Estimates, from a fitted model

Table. ML-estimated atomic volume Ω [Å³].
Ag2Tm2B2TeO10 (P21/c, monoclinic): 12.06
NaRe3H4C6SeO3: 14.04
CaCd2H16Br6S8: 17.84
Cd2Hg2OF6: 13.83
SrTl2C6SO4: 16.54
Sr2Mn3O8 (C2/m): 12.37
Sr3Sm4Au6O18: 14.25
Ce0.8La0.2Ga: 26.2
Na2ZnSi2S6: 22.2
SrMg2Au2: 23.4
CuTa2Br3N4O2: 19.92
ZnH4C6Cl2N2: 13.10
Tl12Cu3Bi2I24: 38.8
ErNaSb4O12: 12.19
RuC3S2Cl7O: 23.0
Tl2.9Bi0.1AsS3 (R3m): 26.5
Sr2F2Mn2OSe2: 18.05
Ir2P2H11C4O14: 10.56
Sc3Ba3Pt2O10F24: 15.17
Eu2MnSe3: 27.3
MgCoSi: 14.23
Eu2Hg2As3: 25.5
Li2Cu3H8Se4O16: 10.89
Cs3Ti7BBr20: 29.6
Ba3Al2Cl2O5: 19.08
Ba6Mn3Cr2W3O21: 13.43
Cu3ReBr2N5: 17.63
Nd2CdRuO6: 13.06
CaCl2O7H2: 12.54
K2SeI6 (P21/c, monoclinic): 40.0
RuSbO4 (I41md, tetragonal): 11.06
Na5Sc4V4O16F: 12.10